Estimated by a model fitted to DFT

crystal  method  remark  work of separation [J/m²]
monoclinic Pt5Se4(001) on a cubic YMg(110) substrate  ML-predicted r²SCAN+rVV10  -  3
cubic AuZn(100) on a tetragonal BAsO4(100) substrate  ML-predicted r²SCAN+rVV10  this method failed a lab check: work of separation  0.7
tetragonal NbRu(110) on a tetragonal TiAl(101) substrate  ML-predicted r²SCAN+rVV10  -  4.2
hexagonal K3As(10-10) on a trigonal Ag2BaS2(0001) substrate  ML-predicted r²SCAN+rVV10  -  0.9
cubic ScPd3(100) on a hexagonal LaZn5(0001) substrate  ML-predicted r²SCAN+rVV10  -  3.5
orthorhombic CrSBr(001) on a trigonal GaAsO4(01-12) substrate  ML-predicted r²SCAN+rVV10  -  0.2
tetragonal Si3Ge(110) [diamond structure (100)] on a cubic InAs(100) substrate  ML-predicted r²SCAN+rVV10  -  2
monoclinic As2S3(010) on a rhombohedral RbLaS2(0001) substrate  ML-predicted r²SCAN+rVV10  -  0.3
cubic Mo3Ga(110) on a body-centered cubic V(110) substrate  ML-predicted r²SCAN+rVV10  -  5.4
cubic FeNi3(111) on a tetragonal V8N(100) substrate  ML-predicted r²SCAN+rVV10  -  5.6
hexagonal NbN(10-12) on a hexagonal VB2(10-12) substrate  ML-predicted r²SCAN+rVV10  -  6.8
tetragonal PdHg(110) on a cubic YPt3(100) substrate  ML-predicted r²SCAN+rVV10  -  2.9
orthorhombic CaSO4(100) on a cubic HfO2(111) substrate  ML-predicted r²SCAN+rVV10  -  0.9
P63/mmc Zn(0001) on R-3m RbLuO2(0001)  ML-predicted r²SCAN+rVV10  this method failed a lab check: work of separation  0.4
P42/ncm AuBr(001) on Fm-3m MgS(100)  ML-predicted r²SCAN+rVV10  -  0.2
cubic YPo(100) on a tetragonal AcOBr(001) substrate  ML-predicted r²SCAN+rVV10  this method failed a lab check: work of separation  0.3
hexagonal Ta2AlC(0001) on an ε-Ni3N(0001) substrate  ML-predicted r²SCAN+rVV10  -  5.8
Fm-3m Au(111) on P2/c Lu2WO6(101)  ML-predicted r²SCAN+rVV10  this method failed a lab check: work of separation  0.9
interface between CuAu(101) and CaTiO3(001)  ML-predicted r²SCAN+rVV10  this method failed a lab check: a work of adhesion's change between two substrates  0.8
cubic YPt3(110) on a cubic BaZrO3(100) substrate  ML-predicted r²SCAN+rVV10  this method failed a lab check: work of separation  2
cubic YbHg(111) on a CaF2-type NiSi2(111) substrate  ML-predicted r²SCAN+rVV10  -  2
Fd-3m SrPd2(110) on Pnma Ca3AsN(100)  ML-predicted r²SCAN+rVV10  this method failed a lab check: work of separation  1.6
cubic Cs2PbCl6(111) on a trigonal HfS2(0001) substrate  ML-predicted r²SCAN+rVV10  -  0.2
cubic TbHg(100) on an α-Bi2Ti4O11(100) substrate  ML-predicted r²SCAN+rVV10  this method failed a lab check: work of separation  2.7